Calculated results with some random noise added

approximate DFT-HSE06 gives the complex formed by a H interstitial and a Ba atom occupying a Hf lattice site (Hᵢ–Ba(Hf)) in m-HfO₂ (remark: the host may rearrange around Ba_Hf–H_i(+1); the host may rearrange around Ba_Hf(0)) a pair binding energy ((Ba(Hf)-Hᵢ)⁺ from Ba(Hf)⁰ + Hᵢ⁺, positive = bound) of 0.43 eV.
approximate DFT-HSE06 gives the complex formed by a Ge atom occupying a Zr lattice site and an Al atom occupying a Zr lattice site (GeZr–AlZr) in baddeleyite (ZrO₂) a pair binding energy ((Al(Zr)-Ge(Zr))³⁻ from Al(Zr)⁻ + Ge(Zr)²⁻, positive = bound) of 0.37 eV.
approximate DFT-HSE06 predicts that the complex formed by a Zr atom occupying an Al lattice site and a Ti atom occupying an Al lattice site (ZrAl–TiAl) in corundum (Al₂O₃) has a pair binding energy ((Ti(Al)-Zr(Al))⁺ from Ti(Al)⁰ + Zr(Al)⁺, positive = bound) of 0.23 eV.